Surrogate-model predictions

Compound & Space group & Case & Functional & Result \\
\hline
diamond cubic Si & - & O-Cu pair ($\mathrm{O_{i}}$–$\mathrm{Cu_{i}}$) & ML-predicted HSE06 & E$_b$ (isolated defects minus complex) for $\mathrm{Cu_{i}}^{•}$ + $\mathrm{O_{i}}^{×}$ → ($\mathrm{Cu_{i}}$-$\mathrm{O_{i}}$)$^{•}$ 0.28 eV \\
C & Fd$\bar{3}$m & Be-Be pair ($\mathrm{Be_{i}}$–$\mathrm{Be_{C}}$) & ML-predicted HSE06 & E$_b$ (isolated defects minus complex) for $\mathrm{Be_{C}}$′′ + $\mathrm{Be_{i}}^{•}$ → ($\mathrm{Be_{C}}$-$\mathrm{Be_{i}}$)′ 3.5 eV \\
wurtzite GaN & - & Y-As pair ($\mathrm{Y_{Ga}}$–$\mathrm{As_{N}}$) & ML-predicted HSE06 & E$_b$ (isolated defects minus complex) for neutral pair from neutral constituents -0.37 eV \\
rutile SnO$_2$ & P4$_2$/mnm & Y-P pair ($\mathrm{Y_{Sn}}$–$\mathrm{P_{O}}$) & ML-predicted HSE06 & E$_b$ (isolated defects minus complex) for $\mathrm{P_{O}}^{•••••}$ + $\mathrm{Y_{Sn}}^{×}$ → ($\mathrm{P_{O}}$-$\mathrm{Y_{Sn}}$)$^{•••••}$ 2.66 eV \\
sapphire (Al$_2$O$_3$) & - & H-As pair ($\mathrm{H_{i}}$–$\mathrm{As_{O}}$) & ML-estimated HSE06 & E$_b$ (isolated defects minus complex) for neutral pair from neutral constituents 4.35 eV \\
fluorite CaF$_2$ & - & S-Ca pair ($\mathrm{S_{F}}$–$\mathrm{Ca_{F}}$) & estimated HSE06 & E$_b$ (isolated defects minus complex) for $\mathrm{Ca_{F}}^{•••}$ + $\mathrm{S_{F}}^{×}$ → ($\mathrm{Ca_{F}}$-$\mathrm{S_{F}}$)$^{•••}$ 2.31 eV \\
alpha-quartz SiO$_2$ & - & Mg-Be pair ($\mathrm{Mg_{Si}}$–$\mathrm{Be_{Si}}$) & ML-HSE06 & E$_b$ (isolated defects minus complex) for E$_F$ = E$_v$ + E$_g$/2 -0.85 eV \\
m-ZrO$_2$ & - & In-Ga pair ($\mathrm{In_{Zr}}$–$\mathrm{Ga_{Zr}}$) & ML-estimated HSE06 & E$_b$ (isolated defects minus complex) for $\mathrm{Ga_{Zr}}^{•}$ + $\mathrm{In_{Zr}}^{×}$ → ($\mathrm{Ga_{Zr}}$-$\mathrm{In_{Zr}}$)$^{•}$ 1.3 eV \\
zinc-blende AlAs & F-43m & S on As's site next to a vacancy of As & estimated HSE06 & E$_b$ (isolated defects minus complex) for n-type limit, E$_F$ = E$_c$ 0.69 eV \\
4H-SiC & - & Ni-Co pair ($\mathrm{Ni_{i}}$–$\mathrm{Co_{Si}}$) & ML-estimated HSE06 & E$_b$ (isolated defects minus complex) for p-type limit, E$_F$ = E$_v$ 0.38 eV \\
wurtzite ZnO & P63mc & Cl on O's site next to Nb on Zn's site & surrogate HSE06 & E$_b$ (isolated defects minus complex) for p-type limit, E$_F$ = E$_v$ -1.56 eV \\
ZrHfO$_4$ & Pc & Ta-Na pair ($\mathrm{Ta_{Hf}}$–$\mathrm{Na_{Zr}}$), chemically ordered alloy & surrogate HSE06 & E$_b$ (isolated defects minus complex) for neutral pair from neutral constituents 4.15 eV \\